Neural-network predictions for materials that may not exist (not simulated directly).

1. Fm-3m AgBr(100) on Pmc21 AlLuN2(010) [wurtzite (10-10)]: ML-r²SCAN+rVV10 (remark: this method failed a lab check) work of separation 1.6 J/m2
2. film of Mg(10-10) (P63/mmc) on MnAs(10-10) (P63/mmc): ML-r²SCAN+rVV10 (remark: this method failed a lab check) work of separation 1.5 J/m2
3. film of V6C5(0001) (P3112) on ZrH2(101) (I4/mmm): ML-r²SCAN+rVV10 (remark: this method failed a lab check) work of separation 3.8 J/m2
4. film of Cu3Sn(100) (Pmmn) on Cu3TaS4(110) (P-43m): ML-r²SCAN+rVV10 (remark: this method failed a lab check) work of separation 0.9 J/m2
5. film of CoSi(111) (P213) on GdInO3(11-20) (P63cm): ML-r²SCAN+rVV10 (remark: this method failed a lab check) work of separation 2.1 J/m2
6. film of SrO(100) (Fm-3m) on BaZnF4(110) (Cmc21): ML-r²SCAN+rVV10 (remark: this method failed a lab check) work of separation 1.0 J/m2
7. film of Xe(100) (Fm-3m) on AgCl(100) (Fm-3m): ML-r²SCAN+rVV10 (remark: this method failed a lab check) work of separation 0.2 J/m2
8. film of Sb2S3(100) (Pnma) on MgAl2O4(110) (Fd-3m): ML-r²SCAN+rVV10 (remark: this method failed a lab check) work of separation 0.6 J/m2
9. C2/m Nb2Se(001) on P4mm BaTiO3(110): ML-r²SCAN+rVV10 (remark: this method failed a lab check) work of separation 1.0 J/m2
10. film of TaMoN(001) (P4/nmm) on PtSe2(0001) (P-3m1): ML-r²SCAN+rVV10 (remark: this method failed a lab check) work of separation 1.1 J/m2
11. film of ScSb(100) (Fm-3m) on Sc2Te3(001) (Fddd): ML-r²SCAN+rVV10 (remark: this method failed a lab check) work of separation 0.7 J/m2
12. film of TmAu(110) (Pm-3m) on HfH2(101) (I4/mmm): ML-r²SCAN+rVV10 (remark: this method failed a lab check) work of separation 2.2 J/m2
13. film of FeP2(101) (Pnnm) on Mg2GeO4(110) (Fd-3m), lattice match 2: ML-r²SCAN+rVV10 (remark: this method failed a lab check) work of separation 1.8 J/m2
14. film of SrTa2O6(100) (Pnma) on SnO2(100) (P42/mnm), lattice match 2: ML-r²SCAN+rVV10 (remark: this method failed a lab check) work of separation 1.6 J/m2
15. film of NaCl(100) (Fm-3m) on Nb3Ge(100) (Pm-3n): ML-r²SCAN+rVV10 (remark: this method failed a lab check) work of separation 0.7 J/m2
16. Pna21 BiInO3(010) on P-3m1 HfS2(0001): ML-r²SCAN+rVV10 (remark: this method failed a lab check) work of separation 0.3 J/m2
17. R-3m PtTe(0001) on F-43m GaN(110): ML-r²SCAN+rVV10 (remark: this method failed a lab check) work of separation 0.6 J/m2
18. film of CuTe(001) (Pmmn) on Cu2CdSnTe4(001) (I-42m): ML-r²SCAN+rVV10 (remark: this method failed a lab check) work of separation 0.3 J/m2
19. F-43m CdS(110) on Pnnm Pd2B(101): ML-r²SCAN+rVV10 (remark: this method failed a lab check) work of separation 1.3 J/m2
20. P42/nmc HgI2(001) on I41/a HfGeO4(001): ML-r²SCAN+rVV10 (remark: this method failed a lab check) work of separation 0.3 J/m2
21. film of Nb(110) (Im-3m) on AgScO2(0001) (R-3m): ML-r²SCAN+rVV10 (remark: this method failed a lab check) work of separation 2.7 J/m2
22. film of Sb(01-15) (R-3m) on RuO2(110) (P42/mnm): ML-r²SCAN+rVV10 (remark: this method failed a lab check) work of separation 1.5 J/m2
23. film of La2Hf2O7(110) (Fd-3m) on Lu2O3(100) (Ia-3): ML-r²SCAN+rVV10 (remark: this method failed a lab check) work of separation 2.0 J/m2
24. film of ZrN(100) (Fm-3m) on AuSn(10-11) (P63/mmc): ML-r²SCAN+rVV10 (remark: this method failed a lab check) work of separation 1.9 J/m2